Wherever a method is named below, the value is a machine-learned estimate of what it would give, not a calculation or measurement. Some random noise has been added.

For a system consisting of the 1NN complex of a single H interstitial with an extra Zn atom between lattice sites in germanium, the ML-HSE06 pairing energy (isolated neutral defects minus neutral pair, positive if bound) is 1.2 eV.
Our ML-HSE06 estimate of the total vacancy-dopant binding energy for the vacancy-dopant cluster AlN2V in Si (Fd-3m) (remark: all defects neutral) is 6.3 eV.
ML-HSE06 predicts the vacancy-dopant cluster binding energy (amount by which the neutral cluster lies below all its isolated neutral parts) for a complex of one vacancy and four C on adjoining lattice sites in Si to be 2.3 eV.
ML-HSE06 | a vacant site bordered by two As and one Mg in substitutional positions in Ge (Fd-3m) | overall cluster binding energy (all species neutral, positive when more stable than the fully separated parts) | about 4.9 eV
With ML-HSE06, the neutral-state binding energy for W substituting for Ge and the Ni interstitial on neighbouring sites in SiGe (F-43m) is 2.4 eV.
